# Values estimated by a neural network for known or invented materials

With ML-HSE06+SOC, we obtain for the junction between InxGa1−xSb (x = 0.3125) and MgS1−xSex (x = 0.125) on a (001) InP substrate (remark: this method failed a lab check) an electron barrier from the first layer into the second of 0.46 eV. With ML-r2SCAN+rVV10, we obtain for the (10-13) surface plane of Au1 Y1 Zn1 (space group P63/mmc, no. 194) a surface energy of 1.35 J/m². Calculations on K1 O8 Ta3 (space group P21/c, no. 14) with ML-r2SCAN, quasi-harmonic to first order yield a mean linear thermal expansion at 300 K by r2SCAN of 7.7 10⁻⁶/K. With ML-r²SCAN, we obtain for Ag2 Cd1 Ge1 S2 Se2 (space group Fmm2, no. 42) an electronic permittivity of 7.71. With an ML model of a dielectric-dependent hybrid+SOC, we obtain for the junction between CaZrxTi1−xTe3 (x = 0.5) and lead titanate on a (001) La0.5Bi0.5GaO3 substrate (remark: this method failed a lab check) a hole barrier from the first layer into the second of -0.64 eV. With ML-r2SCAN+rVV10 with HSE06 band edges, we obtain for C2/m CuAl(10-1) on P63/mmc MoTe2(0001) (remark: this method failed a lab check) an electron barrier of 0.32 eV. Calculations on rhombohedral Ba3W2O9(11-23) on a cubic gallium arsenide (110) substrate with ML-r2SCAN+rVV10 with HSE06 band edges yield a valence offset (film less substrate) of -3.61 eV. With ML-r²SCAN, we obtain for Ta2Si2O8(SeO4) (space group R-3m) a hole mass of 3.5 m_e.